Estimates, from a fitted model

Columns: ML-estimated highest optical mode frequency [cm⁻¹]; ML-estimated average volume per atom [Å³]; ML-estimated temperature of fusion [kelvin]; ML-estimated total thermal conductivity [W/(m K)]; ML-estimated Debye temperature θ_D [K]
TlVCl3: 339 24 848 0.8 160
HgSc2Se4: 276 25 1516 1.3 200
Cu3SbF9: 615 13.3 773 1.3 270
HgAl2Te4: 336 31 1143 1.2 180
GeCl2: 310 26 415 1.6 180
CsFeAu3I13: 210 39 537 0.45 100
P2PdO2: 957 15.0 1103 6.7 330
SrGa2RuO6: 793 12.6 1593 2.9 400
Ag2PtS3: 356 19.3 984 1.0 180
C16H12N2O8CoS4: 3315 11.9 529 2.1 250
MnCu2: 248 13.0 1281 63 330
SbFeMoO7: 946 13.6 1303 4.0 390
Cs2FeGe2: 313 33 934 0.9 150
RbC3: 2438 21 1036 8 210
BaCr2S4: 381 21 1684 1.8 300
RbPtBr3: 233 31 750 0.67 120
In3AsO7: 913 12.7 1754 4.8 390
LiGa(SO4)2: 1298 11.5 950 2.9 460
Na2Be2CoAs3: 551 17.8 1253 3.3 310
YAgB2: 821 13.8 1763 25 450
Pnma Ca2Te4Ge: 257 33 1210 1.0 180
Ba2HfOsN4: 777 16.5 1828 3.4 290
MgNiO2: 505 9.2 2495 22 730
Mn6PdO8: 584 11.2 1739 4.1 440